Machine-learning estimates, not calculations

| compound | symmetry | case | theory | remark | result |
|---|---|---|---|---|---|
| wurtzite BeO | #186 | Zn–Ti defect pair (Zn_Be–Ti_Be) | ML-predicted hybrid DFT (HSE06) | - | binding energy of the complex (Fermi energy at mid-gap, positive = bound) 0.13 eV |
| theta-Al2O3 | - | K–La defect pair (K_i–La_Al) | ML-estimated hybrid DFT (HSE06) | - | binding energy of the complex ((La_Al-K_i)^+2 from La_Al^+1 + K_i^+1, positive = bound) -0.08 eV |
| HfO2 | Pca21 | interstitial Na next to interstitial Na | ML-estimated hybrid DFT (HSE06) | shallow levels aren't counted | E(0/-2) - E_VBM 5.73 eV |
| MgO | Fm-3m | Be on Mg's site next to Ca on Mg's site | surrogate hybrid DFT (HSE06) | - | binding energy of the complex ((Be_Mg-Ca_Mg)^0 from Be_Mg^0 + Ca_Mg^0, positive = bound) 0.29 eV |
| diamond cubic Si | #227 | Be–Al defect pair (Be_i–Al_Si) | surrogate hybrid DFT (HSE06) | shallow levels aren't counted | E(+1/-1) - E_VBM 1.09 eV |
| ordered crystalline ZnGaInO4 | - | Co_i diffusion, q = +3 | ML-estimated DFT (r2SCAN) | - | migration barrier 1.17 eV |
| 4H-SiC | #186 | C–Ti defect pair (C_i–Ti_Si) | estimated hybrid DFT (HSE06) | - | binding energy of the complex (Fermi energy at the valence band edge, positive = bound) 0.91 eV |
| wurtzite AlN | - | Se–B defect pair (Se_N–B_Al) | ML-estimated hybrid DFT (HSE06) | shallow levels aren't counted | E(0/-1) - E_VBM 5.2 eV |
| wurtzite GaN | - | Mg–Ag defect pair (Mg_Ga–Ag_Ga) | estimated hybrid DFT (HSE06) | - | binding energy of the complex ((Ag_Ga-Mg_Ga)^-2 from Ag_Ga^-1 + Mg_Ga^-1, positive = bound) -0.23 eV |
| β-Ga2O3 | #12 | Sc–S defect pair (Sc_Ga–S_O) | ML-estimated hybrid DFT (HSE06) | shallow levels aren't counted | E_CBM - E(+2/0) 2.53 eV |
| cubic diamond (C) | - | Ni–Li defect pair (Ni_i–Li_i) | ML-predicted hybrid DFT (HSE06) | - | binding energy of the complex ((Li_i-Ni_i)^+2 from Li_i^+1 + Ni_i^+1, positive = bound) -0.71 eV |
| beta-Si3N4 | - | H–Na defect pair (H_i–Na_Si) | ML-predicted hybrid DFT (HSE06) | shallow levels aren't counted | E(-1/-2) - E_VBM 1.83 eV |
| zinc-blende ZnTe | - | As_i diffusion, q = +1 | estimated DFT (r2SCAN) | - | migration barrier 0.47 eV |
| α-quartz SiO2 | #154 | Li–vacancy defect pair (Li_i–V_O) | estimated hybrid DFT (HSE06) | - | binding energy of the complex ((V_O-Li_i)^+3 from V_O^+2 + Li_i^+1, positive = bound) -1.63 eV |
| anatase TiO2 | - | P–Hf defect pair (P_O–Hf_Ti) | estimated hybrid DFT (HSE06) | shallow levels aren't counted | E_CBM - E(+7/+5) 1.85 eV |
| tetragonal ZrO2 | - | Hf_i diffusion, q = +4 | ML-estimated DFT (r2SCAN) | - | migration barrier 2.51 eV |